Machine-learning estimates, not calculations

* K$_{2}$S(111) on Ga$_{4}$GeO$_{8}$(20$\bar{1}$): ML-estimated r2SCAN+rVV10 work of separation per unit area 0.49 J m⁻²
* GaP(111)B on HgF$_{2}$(111): ML-estimated r2SCAN+rVV10 work of separation per unit area 2.18 J m⁻²
* Re(10$\bar{1}$0) on Ta$_{2}$C(01$\bar{1}$1): ML-estimated r2SCAN+rVV10 work of separation per unit area 5.38 J m⁻²
* Ba$_{2}$ZrS$_{4}$(001) on MgS(100): ML-estimated r2SCAN+rVV10 work of separation per unit area 0.48 J m⁻²
* WN(0001) on Ta$_{2}$Si(101): ML-estimated r2SCAN+rVV10 work of separation per unit area 6.15 J m⁻²
* Pm-3m LaMg(110) on Pbam Bi2Al4O9(010): ML-estimated r2SCAN+rVV10 (remark: this method failed a lab check: work of separation) work of separation per unit area 2.74 J m⁻²
* Nb(100) on MgAg(111): ML-estimated r2SCAN+rVV10 work of separation per unit area 2.89 J m⁻²
* P4/mmm Sr2Nb5O9(001) on Fm-3m KI(110): ML-estimated r2SCAN+rVV10 (remark: this method failed a lab check: work of separation) work of separation per unit area 0.5 J m⁻²
* Ge(100) on ScPtSb(100): ML-estimated r2SCAN+rVV10 work of separation per unit area 1.65 J m⁻²
* Cs(100) on SrMg(110): ML-estimated r2SCAN+rVV10 work of separation per unit area 0.37 J m⁻²
* Ru$_{5}$Si$_{3}$(110) on Sr$_{3}$As$_{4}$(010): ML-estimated r2SCAN+rVV10 (remark: this method failed a lab check: work of separation) work of separation per unit area 2.35 J m⁻²
* Gd$_{2}$BiO$_{2}$(001) on K$_{2}$SnCl$_{6}$(110): ML-estimated r2SCAN+rVV10 (remark: this method failed a lab check: work of separation) work of separation per unit area 2.23 J m⁻²
* C2/m BiSe2(10-1) on Pnnm CaBr2(010): ML-estimated r2SCAN+rVV10 work of separation per unit area 0.57 J m⁻²
* MgAu(100) on AuSn(10$\bar{1}$0): ML-estimated r2SCAN+rVV10 work of separation per unit area 1.73 J m⁻²
* ThN(111) on Bi(01$\bar{1}$2): ML-estimated r2SCAN+rVV10 work of separation per unit area 2.38 J m⁻²
* Al(100) on TaSb$_{2}$(001): ML-estimated r2SCAN+rVV10 work of separation per unit area 2.59 J m⁻²
* YGe(010) on Cu$_{2}$SnTe$_{3}$(010): ML-estimated r2SCAN+rVV10 work of separation per unit area 1.35 J m⁻²
* LaSe(100) on YGe(111): ML-estimated r2SCAN+rVV10 work of separation per unit area 1.03 J m⁻²
* TaB(111) on PdSb$_{2}$(111): ML-estimated r2SCAN+rVV10 work of separation per unit area 2.96 J m⁻²
* P63/mmc MnAs(10-10) on P4/mmm CoPt(101): ML-estimated r2SCAN+rVV10 work of separation per unit area 2.41 J m⁻²
* Pm-3m SrHg(110) on Pm-3m Ba3SnO(110): ML-estimated r2SCAN+rVV10 work of separation per unit area 0.78 J m⁻²
* ScPt$_{3}$(100) on PtSb(10$\bar{1}$0): ML-estimated r2SCAN+rVV10 work of separation per unit area 2.49 J m⁻²
* P-3m1 MgBr2(0001) on Cmcm Ca3VN3(001): ML-estimated r2SCAN+rVV10 work of separation per unit area 0.37 J m⁻²
* Ni(001) on Fe2P-structured Pd$_{2}$Si(10$\bar{1}$1): ML-estimated r2SCAN+rVV10 (remark: this method has passed no lab check, and failed one on pairs that react) interface separation energy 3.45 J m⁻²
* Al(111) on InGaO$_{3}$(0001): ML-estimated r2SCAN+rVV10 (remark: this method failed a lab check: work of separation) work of separation per unit area 1.76 J m⁻²
* LaCu$_{2}$(10$\bar{1}$1) on CaS(100): ML-estimated r2SCAN+rVV10 (remark: this method failed a lab check: work of separation) work of separation per unit area 0.93 J m⁻²
* LiI(110) on monoclinic Ga$_{2}$O$_{3}$(100): ML-estimated r2SCAN+rVV10 work of separation per unit area 0.35 J m⁻²
* TiSi(210) on Bi$_{2}$MgO$_{6}$(100): ML-estimated r2SCAN+rVV10 (remark: this method failed a lab check: work of separation) work of separation per unit area 4.45 J m⁻²
* Ni(110) on Nd$_{2}$O$_{2}$Se(01$\bar{1}$1): ML-estimated r2SCAN+rVV10 (remark: this method failed a lab check: work of separation) work of separation per unit area 1.77 J m⁻²
* P63/mmc Zr3Al3C5(0001) on Fm-3m YP(100): ML-estimated r2SCAN+rVV10 work of separation per unit area 1.58 J m⁻²
* Ca$_{2}$Sn(001) on Ca$_{2}$Si(011): ML-estimated r2SCAN+rVV10 work of separation per unit area 1.15 J m⁻²
* YRh$_{2}$(100) on ScS(100): ML-estimated r2SCAN+rVV10 work of separation per unit area 2.11 J m⁻²